crystal & space group & case & functional & remark & result \\
\hline
ScPd7P2 & I4/mmm & P and Pd on each other's sites, charge: 0 & ML-r²SCAN & - & energy to exchange two nearby atoms 2.52 eV \\
cubic Ir$_3$Ge$_7$(110)/tetragonal LaOF(101) stack & - & - & ML-r2SCAN+rVV10 with HSE06 band edges & this method failed a lab check & electron barrier 3.14 eV \\
Sn(100) on an O-terminated PdCoO$_2$(0001) substrate & - & - & ML-r2SCAN+rVV10 & this method failed a lab check & work of separation 2.32 J/m² \\
Sn$_3$Hf/a-HfO$_2$ stack & - & - & ML-r²SCAN & a learned potential made the glass; this method failed a lab check & effective work function 3.97 eV \\
Ni(111)/single-layer WSi$_2$N$_4$ junction & - & - & ML-r2SCAN+rVV10 & - & unrelaxed work of separation 0.51 J/m² \\
largely disordered Zr3Cr on amorphous Al2O3 with 2 O/nm² between them & - & - & ML-r²SCAN & a learned potential made the glass & unrelaxed work of separation 3.55 J/m² \\
cubic BaO(100)/trigonal HfSe$_2$(0001) interface & - & - & ML-r2SCAN+rVV10 with HSE06 band edges & - & valence offset (film less substrate) 0.15 eV \\
monoclinic PrNaS$_2$ & C2/c & sulfur-site vacancy (V$_\text{S}$), in the growth that favours it most & ML-r2SCAN with HSE06 band edges & further charges may be stable & formation energy with Fermi level in mid gap -0.34 eV \\
monolayer ZrSe2 on IrTe2 & - & - & ML-r2SCAN+rVV10 with HSE06 band edges & this method failed a lab check & electron barrier 0.26 eV \\
cubic BaSe(100)/orthorhombic CaSc$_2$O$_4$(001) interface & - & - & ML-r2SCAN+rVV10 with HSE06 band edges & - & valence offset (film less substrate) 1.56 eV \\
trigonal ZnCaO$_2$ & P3$_1$21 & (01$\bar{1}$2) facet & ML-RPBE & - & adsorption energy of OH by RPBE 0.42 eV \\
amorphous Si51S49 & - & - & ML-r2SCAN+rVV10 & a learned potential made the glass & Young's modulus 32.4 GPa \\